Values estimated by a neural network for known or invented materials (not calculations).

Calculations on a crystalline Rh3Ta gate on Al2O3 with ML-r2SCAN (remark: a learned potential made the glass) yield an unrelaxed work of adhesion of 2.41 J/m^2.
With ML-RPBE, we obtain for the (1 1 1) surface of fcc Cu a RPBE-calculated hydrogen adsorption energy ΔE_H* of -0.08 eV.